Estimates, from a fitted model

# ML-estimated Debye temperature [kelvins]; ML-estimated rigidity modulus [GPa]; ML-estimated compression modulus [GPa]; ML-estimated heat conductivity [W m⁻¹ K⁻¹]
La1 Rh3 Si1 = 286 53 143 20.1
B0.6Sb3Sc3.4Se = 283 41.3 68 10.4
Br3 Cl2 H2 Sc1 = 155 5.8 10.2 1.48
SrSi1.99In0.01 = 372 33.1 55 9.1
Co1 N2 Zr1 (Amm2) = 534 110 205 15.4
Nb0.97Rh0.03 = 272 35.0 179 35.8
Bi0.8Y0.2VO4 = 329 36.4 81 1.48
LaMgTe3Pd = 196 22.1 50.1 0.90
Sr2Mn2CoAs2O2 = 262 43.7 67 2.44
Cl1 O5 Pd1 = 219 11.0 17.5 3.07
Al1 Sc1 Sn1 = 367 47.2 74 26.3
Fe2.64GeS0.1O1.9 = 387 56 135 4.03
Pr0.98Sb0.81Te1.15Se0.06 = 220 31.8 61 7.7
Mo3S3.88Se0.12 = 272 28.3 68 3.05
As2 Rb1 (Fd-3m) = 159 8.4 17.1 0.96
Al12 Os4 Te1 = 383 78 142 7.0